Approximate values: calculated results with some random noise added.

When the N_O–C_O pair in ferroelectric orthorhombic HfO2 is treated with approximate hybrid DFT (HSE06), the Ec − ε(+3/+1) is 3.55 eV.
In the case of the C_S–C_S pair in molybdenite (MoS2) (P6_3/mmc), the Ec − ε(−1/−2) from approximate hybrid DFT (HSE06) is 0.1 eV.
For the Ec − ε(0/−1) of the Zr_Hf–La_Hf pair in monoclinic HfO2, approximate hybrid DFT (HSE06) yields 5.34 eV.
Density functional theory with approximate hybrid DFT (HSE06) puts the Ec − ε(+2/0) for F on O's site next to Ga on Sn's site in alpha-SnO (P4/nmm) at about 0.81 eV.
If approximate hybrid DFT (HSE06) is used for the Ca_Al–C_Al pair in alpha-Al2O3, the resulting Ec − ε(0/−1) is about 2.78 eV.
